Within ML-hybrid DFT (HSE06), the Bi_{Pb} defect in cubic PbSe in Fm-3m (remark: further charges may be stable) is found to have a (1+/0) level relative to the valence band maximum of 0.73 eV. Within ML-r2SCAN with HSE06 band edges, the Cl_{O} defect in tetragonal Zr3SiO8 in I-42m (remark: further charges may be stable) is found to have a (1+/0) level relative to the valence band maximum of 5.01 eV. The I_{Se} defect in trigonal SrCa2Se3 in P-3m1 was studied in ML-r2SCAN+rVV10 with HSE06 band edges (remark: further charges may be stable), where its (1+/0) level relative to the valence band maximum equals 2.93 eV. Within ML-hybrid DFT (HSE06), the O_{i} defect in hexagonal Ca5SeO4 in P-62m (remark: further charges may be stable) is found to have a (1+/0) level relative to the valence band maximum of 0.01 eV. Within ML-DD-RSH-CAM, the Pd_{W} defect in orthorhombic Sr3WN4 in Pmn2_1 (remark: further charges may be stable) is found to have a (1+/0) level relative to the valence band maximum of 1.39 eV. Within ML-hybrid DFT (HSE06), the Ga_{i} defect in orthorhombic ZnCd2Ga7As3S9 in Pmm2 (remark: further charges may be stable) is found to have a (1+/0) level relative to the valence band maximum of 2.07 eV. Within ML-hybrid DFT (HSE06), the Cl_{O} defect in monoclinic Hg6Zr5O15 in C2 (remark: further charges may be stable) is found to have a (1+/0) level relative to the valence band maximum of 2.29 eV. Within ML-r2SCAN with HSE06 band edges, the V_{O} defect in hexagonal YCuO2 in P6_3/mmc (remark: further charges may be stable) is found to have a (1+/0) level relative to the valence band maximum of 1.28 eV. Within ML-hybrid DFT (HSE06), the Ga_{Cd} defect in orthorhombic NaCd2GaS4 in Pmn2_1 (remark: further charges may be stable) is found to have a (1+/0) level relative to the valence band maximum of 2.79 eV. Within ML-hybrid DFT (HSE06), the F_{Se} defect in monoclinic GeAsSe in C2/m (remark: further charges may be stable) is found to have a (1+/0) level relative to the valence band maximum of 0.50 eV. Within ML-DD-RSH-CAM, the Al_{i} defect in monoclinic In2AlAsS3 in Cm (remark: further charges may be stable) is found to have a (1+/0) level relative to the valence band maximum of 1.92 eV. Within ML-hybrid DFT (HSE06), Nb on Zr's site in Zr3Pt2CuIn2Sb in Cm (remark: further charges may be stable) is found to have a (1+/0) level relative to the valence band maximum of 0.57 eV. The Cl_{S} defect in orthorhombic NdPS in Pnma was studied in ML-r2SCAN with HSE06 band edges (remark: further charges may be stable; 4f levels left out), where its (1+/0) level relative to the valence band maximum equals 0.72 eV. Within ML-hybrid DFT (HSE06), Se vacancy in Na10Si2Ge3Se15 in P-1 (remark: further charges may be stable) is found to have a (1+/0) level relative to the valence band maximum of 0.71 eV. The Al_{i} defect in trigonal MgAl2C2 in P-3m1 was studied in ML-r2SCAN with HSE06 band edges (remark: further charges may be stable), where its (1+/0) level relative to the valence band maximum equals 2.47 eV. Within ML-hybrid DFT (HSE06), the I_{S} defect in monoclinic AgFeTeS3 in P2_1/m (remark: further charges may be stable) is found to have a (1+/0) level relative to the valence band maximum of 0.62 eV. Within ML-r2SCAN with HSE06 band edges, the Mn_{Ga} defect in orthorhombic MgGa2O4 in Imma (remark: further charges may be stable) is found to have a (1+/0) level relative to the valence band maximum of 2.40 eV. The Ga_{i} defect in orthorhombic Ga2Cr3O12 in Pbcn was studied in ML-r2SCAN with HSE06 band edges (remark: further charges may be stable), where its (1+/0) level relative to the valence band maximum equals 2.92 eV. Within ML-r2SCAN with HSE06 band edges, the Zr_{Si} defect in orthorhombic Si2(CN2)N2 in Aea2 (remark: further charges may be stable) is found to have a (1+/0) level relative to the valence band maximum of 0.66 eV. Within ML-r2SCAN with HSE06 band edges, interstitial H in Ba3MgNb2O9 in P-3m1 (remark: further charges may be stable) is found to have a (1+/0) level relative to the valence band maximum of 3.90 eV. Within ML-r2SCAN+rVV10 with HSE06 band edges, the La_{Be} defect in trigonal BeSe in P3_221 (remark: further charges may be stable) is found to have a (1+/0) level relative to the valence band maximum of 2.75 eV. The Al_{Mg} defect in triclinic Mg4HfN4 in P-1 was studied in ML-hybrid DFT (HSE06) (remark: further charges may be stable), where its (1+/0) level relative to the valence band maximum equals 2.47 eV. The H_{i} defect in tetragonal AgCuZnSnSe4 in I-4 was studied in ML-r2SCAN+rVV10 with HSE06 band edges (remark: further charges may be stable), where its (1+/0) level relative to the valence band maximum equals 0.70 eV. Within ML-hybrid DFT (HSE06), the Er_{Hg} defect in monoclinic Na2HgS2 in P2_1/c (remark: further charges may be stable; 4f levels left out) is found to have a (1+/0) level relative to the valence band maximum of 2.17 eV. The Li_{i} defect in cubic YN in Fm-3m was studied in ML-r2SCAN with HSE06 band edges (remark: further charges may be stable), where its (1+/0) level relative to the valence band maximum equals 1.06 eV. Within ML-hybrid DFT (HSE06), the N_{O} defect in monoclinic BiTeO4 in C2 (remark: further charges may be stable) is found to have a (1+/0) level relative to the valence band maximum of 1.09 eV. Within ML-r2SCAN with HSE06 band edges, P on C's site in SiC in P63mc (remark: further charges may be stable) is found to have a (1+/0) level relative to the valence band maximum of 2.91 eV. The In_{Mo} defect in monoclinic Mo3Pb2WO11 in C2/m was studied in ML-r2SCAN+rVV10 with HSE06 band edges (remark: further charges may be stable), where its (1+/0) level relative to the valence band maximum equals 0.56 eV. Within ML-DD-RSH-CAM, O vacancy in LaRh3O6 in C2/m (remark: further charges may be stable) is found to have a (1+/0) level relative to the valence band maximum of 1.47 eV. S on O's site in Sr4Ta6Cu8O27 in Pnnm was studied in ML-hybrid DFT (HSE06) (remark: further charges may be stable), where its (1+/0) level relative to the valence band maximum equals 1.01 eV. F on Lu's site in NaAg2LuF8 in I422 was studied in ML-DD-RSH-CAM (remark: further charges may be stable), where its (1+/0) level relative to the valence band maximum equals 1.87 eV. The P_{In} defect in cubic ordered In0.75Al0.25P in P-43m was studied in ML-r2SCAN with HSE06 band edges (remark: further charges may be stable), where its (1+/0) level relative to the valence band maximum equals 1.29 eV.